# Surrogate-model predictions for possibly hypothetical materials (not simulated directly)

Task: estimate the ML-DFT-r2SCAN result for the (100) surface of LiInO2 in Cmcm.
Answer: γ$_{surf}$ 1.06 J/m²

Q: What does ML-r2SCAN+U and HSE06 give for K4Ti9O20 in C2?
A: The high-frequency dielectric constant is 4.01.